Machine-learning estimates, not calculations

| Formula | Symmetry | System | Theory | Migration barrier [eV] |
|---|---|---|---|---|
| Si (silicon) | - | diffusion of interstitial zirconium, 2+ charge state | ML-predicted r²SCAN | 1.95 |
| C (carbon) | Fd3̄m | diffusion of interstitial zinc, diamond-cubic, 2+ charge state | estimated r²SCAN | 1.23 |
| AlAs (aluminum arsenide) | - | diffusion of interstitial rhenium, 1- charge state | ML-HSE06 | 1.45 |
| HfO2 | Pca21 | N migration by the interstitial mechanism, polar orthorhombic, charge -1 | estimated r²SCAN | 0.85 |
| CdTe (cadmium telluride) | - | diffusion of interstitial vanadium, 1+ charge state | ML-HSE06 | 0.76 |
| Cu₂O (cuprous oxide) | Pn3̄m | diffusion of interstitial nickel, cuprite, 3+ charge state | estimated r²SCAN | 0.72 |
| SiC | P63mc | Mg migration by the interstitial mechanism, 4H, charge 0 | ML-estimated r²SCAN | 2.16 |
| Ge (germanium) | - | diffusion of interstitial chlorine, 1- charge state | ML-estimated r²SCAN | 1.11 |
| ZrO2 | P21/c | Pt migration by the interstitial mechanism, monoclinic, charge +1 | ML-r²SCAN | 2.89 |
| NiSi₂ (nickel disilicide) | Fm3̄m | diffusion of nickel-site tin via nickel vacancies, fluorite-type | ML-estimated r²SCAN | 3.53 |
| ZnTe (zinc telluride) | - | diffusion of interstitial palladium, neutral charge state | surrogate r²SCAN | 0.43 |
| GaAs (gallium arsenide) | - | diffusion of interstitial oxygen, neutral charge state | ML-predicted r²SCAN | 1.92 |
| SnO2 | P42/mnm | Cr migration by the interstitial mechanism, rutile, charge +1 | ML-r²SCAN | 0.44 |
| ZnO (zinc oxide) | - | diffusion of zinc-site iron via zinc vacancies, 1- charge state | surrogate HSE06 | 1.19 |
| Ga₂O₃ (gallium oxide) | C2/m | diffusion of interstitial rhenium, β-phase, 3+ charge state | ML-estimated HSE06 | 1.46 |
| AlN (aluminum nitride) | - | diffusion of interstitial titanium, neutral charge state | estimated HSE06 | 2.15 |
| ZrSiO₄ (zirconium silicate) | I4₁/amd | diffusion of oxygen-site carbon via oxygen vacancies, zircon-type, 2+ charge state | ML-estimated r²SCAN | 2.34 |
| Ta (tantalum) | Im3̄m | diffusion of tantalum-site boron via tantalum vacancies, bcc | ML-predicted r²SCAN | 1.19 |
| Sc2O3 | Ia-3 | Pd migration by the interstitial mechanism, bixbyite, charge +2 | surrogate HSE06 | 1.88 |
| SiO2 | P3221 | Se migration by the vacancy mechanism, α-quartz, on O's site, paired with a vacancy of O, charge +2 | ML-predicted r²SCAN | 3.75 |
| SrTiO3 | I4/mcm | Re migration by the interstitial mechanism, tetragonal, charge +2 | surrogate HSE06 | 2.07 |
| WS₂ (tungsten disulfide) | P6₃/mmc | diffusion of interstitial molybdenum, bulk 2H, 3+ charge state | ML-r²SCAN | 1.44 |
| BN (boron nitride) | F4̄3m | diffusion of interstitial ruthenium, zinc-blende, 2+ charge state | estimated r²SCAN | 3.2 |
| Al₂O₃ (alumina) | C2/m | diffusion of interstitial manganese, θ-phase, 3+ charge state | ML-predicted HSE06 | 0.89 |